Neural-network predictions for real and hypothetical materials:

Cs3AgS2 [No. 167]; ML-HSE06 hybrid DFT; predicted band gap 3.1 eV
PbHgB4C16As16 [P-3m1]; ML-HSE06+D3; predicted band gap 0.6 eV
Al2TeSe2 [No. 166]; ML-HSE06 hybrid DFT; predicted band gap 0.6 eV
Cs2Sr3O4 [Pm]; ML-DD-r2SCANH with spin-orbit coupling; predicted band gap 4.5 eV
SrCr2O7 [P42/nmc]; ML-HSE06 hybrid DFT; predicted band gap 3.9 eV
C6H8N2O2 [No. 2]; ML-HSE06 hybrid DFT; predicted band gap 4.3 eV
HgBe2Te3 [No. 119]; ML-HSE06 hybrid DFT; predicted band gap 1.9 eV
ZnInGeN3 [No. 4]; ML-HSE06 hybrid DFT; predicted band gap 2.2 eV
cadmium hydroxychloride [No. 186]; ML-HSE06 hybrid DFT; predicted band gap 3.9 eV
ordered InSnSiAs0.25P0.75 [No. 4]; ML-DD-RSH-CAM with spin-orbit coupling; predicted band gap 1.0 eV
CaLa10O16 [No. 8]; ML-HSE06 hybrid DFT; predicted band gap 5.0 eV
NaTlIn2Br4 [P2/m]; an ML model of an optimally tuned hybrid with spin-orbit coupling; predicted band gap 2.3 eV
MgZrN2 [No. 160]; ML-HSE06 hybrid DFT; predicted band gap 2.4 eV
Ca2Gd2O5 [No. 12]; ML-HSE06 hybrid DFT; predicted band gap 5.0 eV
RuMo7S16 [No. 38]; ML-HSE06+D3; predicted band gap 0.9 eV
YSc3O6 [No. 73]; ML-HSE06 hybrid DFT; predicted band gap 5.5 eV
LiBa2Sr2SiS4 [No. 18]; ML-HSE06 hybrid DFT; predicted band gap 1.6 eV
Ba2Al2Se5 [No. 15]; ML-HSE06 hybrid DFT; predicted band gap 3.5 eV
ZrTi2Ni4Sb4 [I-42m]; ML-HSE06 hybrid DFT; predicted band gap 0.9 eV
Mg6Cu8Si5O21 [No. 160]; ML-HSE06 hybrid DFT; predicted band gap 2.7 eV
Mg3Sb2S8 [No. 164]; ML-HSE06 hybrid DFT; predicted band gap 2.2 eV
La4Ti3 [No. 220]; ML-HSE06 hybrid DFT; predicted band gap 0.0 eV
FeNi5Au2 [I4/mmm]; ML-HSE06 hybrid DFT; predicted band gap 0.0 eV
Te14H18Ni2N2S14 [No. 2]; ML-HSE06 hybrid DFT; predicted band gap 1.1 eV
Mn3Fe2Cr(AsO4)6 [P1]; ML-HSE06 hybrid DFT; predicted band gap 1.9 eV
Be3FePt4Se13 [No. 83]; ML-HSE06 hybrid DFT; predicted band gap 0.1 eV
Li3SrP2 [No. 12]; ML-G0W0 with spin-orbit coupling; predicted band gap 1.4 eV
NdAsO3 [No. 11]; ML-HSE06 hybrid DFT (remark: 4f levels left out); predicted band gap 3.9 eV
Ba2CaSb2 [No. 127]; ML-HSE06 hybrid DFT; predicted band gap 0.5 eV
LaCu5BRh2Au [No. 35]; ML-HSE06 hybrid DFT; predicted band gap 0.0 eV
CsLiCdP2O7 [No. 26]; ML-HSE06 hybrid DFT; predicted band gap 5.6 eV
C12H10N2 [I41md]; ML-HSE06 hybrid DFT; predicted band gap 4.0 eV